These calculated values have been blurred a little, so none is exact

When a lutetium atom occupying a hafnium site paired with a Sn_Hf substitution in monoclinic HfO2 is calculated with approximate HSE06, the transition level for +1/0 relative to the VBM is 0.42 eV.